Au₂Ni₁₃PtY₆ (space group No. 139) was studied in ML-r2SCAN meta-GGA, where its Im(ε) at 633 nm equals 24.3.
Within ML-r2SCAN meta-GGA, AlFe₂Ni₅ (space group No. 123) is found to have an Im(ε) at 633 nm of 26.8.
Within ML-r2SCAN meta-GGA, Pt₁₂Tm₃U (space group No. 123) is found to have an Im(ε) at 633 nm of 26.6.
Within ML-r2SCAN meta-GGA, AgCd₂Ce (space group No. 225) is found to have an Im(ε) at 633 nm of 13.3.